Calculated results with some random noise added

| formula | space group | system | theory | remark | result |
|---|---|---|---|---|---|
| 2H-molybdenum(IV) sulfide | No. 194 | substitutional P impurity at the S site complexed with a S monovacancy | approximate DFT-HSE06 | P_S–v_S(-3) has its parts in two layers | Eb (isolated defects minus complex) for (P_S-V_S)′′′ formed from P_S′ + V_S′′ -0.04 eV |
| 4H-carborundum | No. 186 | interstitial C complexed with interstitial F | approximate DFT-HSE06 | the host may rearrange around C_i–F_i(0) | Eb (isolated defects minus complex) for neutral defects 3.44 eV |
| monoclinic hafnium dioxide | No. 14 | substitutional Al impurity at the Hf site complexed with interstitial Cu | approximate DFT-HSE06 | - | Eb (isolated defects minus complex) for (Al_Hf-Cu_i)^× formed from Al_Hf′ + Cu_i^• 1.87 eV |
| β-trisilicon tetranitride | - | substitutional B impurity at the Si site complexed with a N monovacancy | approximate DFT-HSE06 | - | Eb (isolated defects minus complex) for (B_Si-V_N)^× formed from B_Si′ + V_N^• 2.69 eV |
| gallium(III) arsenide | - | As on the Ga site complexed with a substitutional O impurity at the As site | approximate DFT-HSE06 | at or just beyond a band edge in HSE06 | (-/3-) transition level above the valence band 1.37 eV |
| cassiterite (stannic oxide) | - | substitutional Al impurity at the Sn site complexed with a substitutional N impurity at the O site | approximate DFT-HSE06 | - | Eb (isolated defects minus complex) for (Al_Sn-N_O)′ formed from Al_Sn′ + N_O^× 0.22 eV |
| C | Fd-3m | Si on C's site next to interstitial H | approximate DFT-HSE06 | Si_C–H_i(0) is lower with its parts further apart | (0/-) acceptor level above the valence band 3.41 eV |
| wurtzite GaN | P63mc | O on N's site next to O on N's site | approximate DFT-HSE06 | - | Eb (isolated defects minus complex) for neutral defects -0.41 eV |
| diamond cubic Si | Fd-3m | B on Si's site next to Se on Si's site | approximate DFT-HSE06 | at or just beyond a band edge in HSE06 | (0/-) acceptor level above the valence band 1.15 eV |
| bixbyite indium sesquioxide | - | substitutional N impurity at the O site complexed with an O monovacancy | approximate DFT-HSE06 | the host may rearrange around N_O–v_O(+6); N_O–v_O(+6) may not be converged | Eb (isolated defects minus complex) for (N_O-V_O)^•••••• formed from N_O^•••• + V_O^•• -2.31 eV |
| wurtzite AlN | P63mc | Ca on Al's site next to Y on Al's site | approximate DFT-HSE06 | - | Eb (isolated defects minus complex) for (Ca_Al-Y_Al)^• formed from Ca_Al^• + Y_Al^× 0.09 eV |
| beta-Ga2O3 | C2/m | C on O's site next to C on O's site | approximate DFT-HSE06 | - | (+/-) transition level above the valence band 2.71 eV |